Crystal, Space group, System, Method, Remark, Result
In₀.₂₅Al₀.₇₅P/Ge interface on a (001) AlP₀.₇₅Sb₀.₂₅ substrate, -, -, ML-HSE06 + spin-orbit coupling, this method failed a lab check, CBO (Ge − In₀.₂₅Al₀.₇₅P) 0.15 eV
Tl2Si2Se5, Cmcm, interstitial B, "an ML model of the study of a defect (r2SCAN, against HSE06's band edges)", further charges may be stable, "formation energy of the defect with the Fermi level at mid-gap, under growth conditions that favour it 2.08 eV"
AlP₂, P6/mmm, "V_P⁰ defect, P-rich", ML-r2SCAN, -, defect formation energy 0.62 eV
Si₀.₅₇Al₀.₄₃OxNy glass (N/(N+O) = 0.26), -, -, ML-r2SCAN, a learned potential made the glass, energy of formation -2.44 eV/atom